## Mn2Sc2C3 (C2/m, monoclinic)
ML-DFT (r2SCAN) results
elastic stiffness C12: 87 GPa